Estimates, from a fitted model

For each compound: ML-estimated formation enthalpy [eV/atom]; ML-estimated thermal conductivity k [W/m·K]
KLi2IF2: -2.55 1.27
MgHf2: -0.03 20.0
GST-427: -0.19 0.83
FeRbBr4: -1.17 1.00
CaI2H4O2: -1.34 1.26
TiCe3S8: -1.99 1.17
monosilane: 0.03 6.9
Y3Si2: -0.85 2.50
Co3Fe2Br10: -0.76 1.85
Rb3PO4: -2.48 1.07
BrO2: 0.04 3.15
NaYPF9: -3.49 1.48
trigonal Ir2O (space group P-31m, #162): -0.04 39.2
NaH2NO3: -0.90 1.40
Mg13Rb: 0.01 40.2
MoRb2Br6: -1.35 0.71
AsSF5: -1.81 1.03
Na2Se5: -0.54 0.91
Bi3Ga5: -0.05 7.6
monoclinic MnSr (space group P21/m, #11): 0.06 3.49
HgEuCs4Br6Cl2: -1.93 0.430
Ag12As2Se9: -0.14 0.247
Si3Au7: -0.04 26.3
LaSb3: -0.75 11.8
Ag3Er3As4: -0.88 2.24
Ni11Mg2: -0.12 57
Sm2GeBr2: -1.67 2.61
Cu8GeTe6: -0.14 1.12
SbAg3Se3: -0.18 0.258
MnNaCs2Cl6: -1.94 0.85
rhombohedral Ag3SbO3 (space group R3c, #161): -0.70 0.68
Zn5Lu: -0.32 39.5